Task: estimate the ML-r2SCAN+rVV10 result for the interface between Ru(0001) and BaF2(110) (fluorite type) (remark: this method failed a lab check).
Answer: θ_c 148 °

Q: What does ML-r2SCAN+rVV10 give for the interface between Al(111) and LaAlO3(10−10) (rhombohedral perovskite type) (remark: this method failed a lab check)?
A: The θ_c is 91 °.

Task: estimate the ML-r2SCAN+rVV10 result for the interface between Pt(001) and Y2SiO5(−111) (X2 oxyorthosilicate type) (remark: this method failed a lab check).
Answer: θ_c 117 °

Q: What does ML-r2SCAN+rVV10 give for the interface between Ni(001) and HfC(110) (rock salt type) (remark: this method failed a lab check)?
A: The θ_c is 52 °.

Task: estimate the ML-r2SCAN+rVV10 result for Ce(001) on TaN-ended Ta2N(11−21) (ε-Fe2N structure) (remark: this method failed a lab check).
Answer: θ_c 1 °

Q: What does ML-r2SCAN+rVV10 give for the interface between Cr(110) and LaOCl(001) (matlockite type) (remark: this method failed a lab check)?
A: The θ_c is 140 °.

Task: estimate the ML-r2SCAN+rVV10 result for the interface between W(110) and SrMoO4(112) (scheelite type) (remark: this method failed a lab check).
Answer: θ_c 132 °

Task: estimate the ML-r2SCAN+rVV10 result for the interface between Os(0001) and ZnWO4(010) (wolframite type) (remark: this method failed a lab check).
Answer: θ_c 131 °

Task: estimate the ML-r2SCAN+rVV10 result for the interface between In(101) and Na2O(111) (antifluorite type) (remark: this method failed a lab check).
Answer: θ_c 91 °

Task: estimate the ML-r2SCAN+rVV10 result for RuAl(110) on Ti-ended Ti2SnC(0001) (211 MAX structure) (remark: this method failed a lab check).
Answer: θ_c 34 °

Task: estimate the ML-r2SCAN+rVV10 result for the interface between Rh(001) and Sn-terminated Zr2SnC(0001) (211 MAX type) (remark: this method failed a lab check).
Answer: θ_c 67 °

Task: estimate the ML-r2SCAN+rVV10 result for the interface between CuZn(110) and ZrO2-terminated BaZrO3(001) (cubic perovskite type) (remark: this method failed a lab check).
Answer: θ_c 114 °

Q: What does ML-r2SCAN+rVV10 give for the interface between Ba(110) and Ta2O5(111) (B-type pentoxide type) (remark: this method failed a lab check)?
A: The θ_c is 0 °.

Task: estimate the ML-r2SCAN+rVV10 result for the interface between Pb(001) and C-terminated MoC(0001) (tungsten carbide type) (remark: this method failed a lab check).
Answer: θ_c 0 °

Q: What does ML-r2SCAN+rVV10 give for Rh(001) on Pt2Si(112) (ThH2 structure) (remark: this method failed a lab check)?
A: The θ_c is 70 °.

Task: estimate the ML-r2SCAN+rVV10 result for the interface between Nb(110) and C(0001) (graphite structure) (remark: this method failed a lab check).
Answer: θ_c 116 °

Q: What does ML-r2SCAN+rVV10 give for Rh(001) on Zr-ended Zr2SnC(0001) (211 MAX structure) (remark: this method failed a lab check)?
A: The θ_c is 24 °.

Q: What does ML-r2SCAN+rVV10 give for the interface between Ni(111) and Ta2C(0001) (anti-CdI2 type) (remark: this method failed a lab check)?
A: The θ_c is 1 °.

Q: What does ML-r2SCAN+rVV10 give for the interface between TiAl(101) and Mo-terminated MoB2(0001) (rhombohedral MoB2 type) (remark: this method failed a lab check)?
A: The θ_c is 0 °.

Task: estimate the ML-r2SCAN+rVV10 result for the interface between Cr(110) and TiO2-terminated BaTiO3(001) (cubic perovskite type) (remark: this method failed a lab check).
Answer: θ_c 107 °

Task: estimate the ML-r2SCAN+rVV10 result for Zn(0001) on TiN(110) (rock salt structure) (remark: this method failed a lab check).
Answer: θ_c 0 °

Task: estimate the ML-r2SCAN+rVV10 result for the interface between Zn(0001) and Mo2N(101) (anti-anatase type) (remark: this method failed a lab check).
Answer: θ_c 0 °

Q: What does ML-r2SCAN+rVV10 give for Cu3Au(111) on PdSi(011) (MnP structure) (remark: this method failed a lab check)?
A: The θ_c is 51 °.

Q: What does ML-r2SCAN+rVV10 give for the interface between Hf(0001) and Y2Si2O7(110) (thortveitite type) (remark: this method failed a lab check)?
A: The θ_c is 104 °.

Task: estimate the ML-r2SCAN+rVV10 result for Pb(001) on LaAlO3(11−20) (rhombohedral perovskite structure) (remark: this method failed a lab check).
Answer: θ_c 86 °

Task: estimate the ML-r2SCAN+rVV10 result for the interface between Mg(0001) and ZnTiO3(10−14) (ilmenite type) (remark: this method failed a lab check).
Answer: θ_c 22 °

Q: What does ML-r2SCAN+rVV10 give for the interface between Cd(0001) and CaO(110) (rock salt type) (remark: this method failed a lab check)?
A: The θ_c is 0 °.

Q: What does ML-r2SCAN+rVV10 give for the interface between NiAl(110) and Pd-terminated PdCoO2(0001) (delafossite type) (remark: this method failed a lab check)?
A: The θ_c is 2 °.

Task: estimate the ML-r2SCAN+rVV10 result for the interface between Sb(0001) and MoO2(−101) (tugarinovite type) (remark: this method failed a lab check).
Answer: θ_c 81 °

Q: What does ML-r2SCAN+rVV10 give for K(110) on Ta2Si(101) (CuAl2 structure) (remark: this method failed a lab check)?
A: The θ_c is 0 °.

Q: What does ML-r2SCAN+rVV10 give for Rh(111) on TiSi2(111) (C54 structure) (remark: this method failed a lab check)?
A: The θ_c is 43 °.

Task: estimate the ML-r2SCAN+rVV10 result for the interface between Pt3Sn(111) and BaF2(111) (fluorite type) (remark: this method failed a lab check).
Answer: θ_c 134 °